Estimates, from a fitted model

For each compound: ML-estimated mean atomic volume [Å³]; ML-estimated thermal conductivity [W/(m K)]; ML-estimated melting point [K]
CaCuSe2O6 | 14.48 2.4 1100
YGaNi2 | 16.23 18 1400
Ga2CeGe2 | 21.4 18 1200
O8H4IF2N | 11.57 1.0 350
Bi2Rb3 | 46.3 0.72 810
SeWNI4F5 | 25.3 0.72 460
CsBC4Al4 | 13.74 7.0 1900
Yb3In3Si2Au | 22.2 12 1300
Ag7NiV4ClO14 | 13.70 0.79 1100
RhAgF6 | 13.55 2.0 600
Gd4InNi (space group F-43m) | 26.8 3.2 1200
Eu2Cr4O15 | 14.61 2.6 1000
BaH6C2S2O6 | 12.27 1.2 580
Ba2MgCoNi2F14 | 13.00 1.7 1100
PbCsCClO3 | 20.8 0.8 870
Mo3AgCoCsO11 | 16.28 1.3 1100
Au2NiCr2 (space group Immm, #71) | 14.52 20 1500
barium erbium niobate | 14.89 3.0 2700
La2Pt2Os5 | 18.15 8.0 2100
CuHfSi | 15.25 19 2000
NdO8RbSe2 | 15.29 1.8 1100
Bi2PrBrS4 (space group P4/mmm, #123) | 25.4 0.64 1200
WCu2GdBa2O8 | 13.54 2.0 1700
Na2Li5Al4 | 19.43 36 740
InLi2Sb2 | 24.3 2.3 850
K3AgP2O6F2 | 15.70 0.9 940
Sr2TcB4O3F17 | 13.00 1.5 650
Os2RbBa3O9 (space group P63/mmc, #194) | 15.63 1.3 1600
AgLa3GeS7 | 23.0 1.0 1600
Zr8LiHS2N4 | 14.32 17 2400
OsPt | 14.34 67 2400
Mn2NdBaN6 | 13.37 3.1 1400